- orthorhombic KRaAs in #62: ML-hybrid DFT (HSE06) estimated E$_{g}$ 1.34 eV
- Nb5C2S4 in I4/mcm: ML-DFT (r2SCAN) estimated E$_{g}$ 0.00 eV
- melt-quenched amorphous Ga$_{45}$Se$_{55}$: ML-hybrid DFT (HSE06) (remark: a learned potential made the glass) estimated E$_{g}$ (without band tails) 2.58 eV
- Na2FeSe2 in Ibam, Na migration by the interstitial mechanism, charge: 3, path: the easiest: ML-r2SCAN+rVV10 on a learned potential's paths migration barrier 0.22 eV
- Mo, isolated Sb solute atom: ML-DFT (r2SCAN) heat of solution ΔH$_{sol}$ from the pure element 0.73 eV
- CaAc4Cu8Si7 in I4/mmm: ML-DFT (r2SCAN) estimated E$_{g}$ 0.00 eV
- monoclinic Pb$_{2}$OF$_{5}$ in #12, (001) face: ML-DFT (r2SCAN) ionisation energy 7.99 eV
- MgFeSeTe in R3m: ML-DFT (r2SCAN) optical dielectric constant 7.08